| formula | space group | theory | remark | predicted bandgap energy [eV] |
|---|---|---|---|---|
| SrNi2Ir | No. 160 | ML-HSE06 | - | 0.0 |
| BeGaPbN3 | No. 33 | ML-HSE06 | - | 1.7 |
| K3AlO3 | No. 12 | ML-DD-RSH-CAM with spin-orbit coupling | - | 7.2 |
| PtPd12Si3 | P4/mmm | ML-HSE06 | - | 0.0 |
| Cs2P2N2O3 | No. 4 | ML-G0W0 with spin-orbit coupling | - | 7.1 |
| La2Sc3Ta2Nb3O20 | No. 25 | ML-GW (G0W0 from r2SCAN) | - | 4.3 |
| Na2Sc2Hf2TeO10 | P21/c | ML-G0W0 with spin-orbit coupling | - | 4.7 |
| SbPO2Cl6 | No. 14 | an ML model of an optimally tuned hybrid with spin-orbit coupling | - | 5.8 |
| VIrGe | No. 216 | ML-HSE06 | - | 1.1 |
| SrHgTe2 | R-3m | ML-DD-r2SCANH with spin-orbit coupling | - | 2.3 |
| DyIBr2 | No. 63 | ML-HSE06 | 4f levels left out | 3.3 |
| V4P3Pd3Au3O22 | Pna21 | ML-HSE06 | - | 2.1 |
| Y2TiSnO6 | No. 46 | ML-HSE06 | - | 2.7 |
| KS | No. 15 | ML-HSE06 | - | 2.8 |
| Pr2HfS5 | No. 62 | ML-DD-RSH-CAM | 4f levels left out | 2.1 |
| VOF3 | No. 19 | ML-HSE06 | - | 4.9 |
| Li3TcN3 | P21/c | an ML model of an optimally tuned hybrid with spin-orbit coupling | - | 2.8 |
| NaPWS6 | Cm | ML-HSE06 | - | 2.5 |
| K2TlGaTe4 | I-42m | ML-G0W0 with spin-orbit coupling | - | 1.2 |
| NbWO4F2 | No. 123 | ML-HSE06 | - | 0.1 |
| C2H2Cu3I2N3 | No. 13 | ML-HSE06 | - | 3.4 |
| KHgI2 | No. 2 | ML-HSE06+D3 | - | 2.8 |
| Na5AlSi2O8 | C2 | ML-GW (G0W0 from r2SCAN) | - | 7.2 |
| Sr3SO6 | No. 14 | ML-HSE06 | - | 6.0 |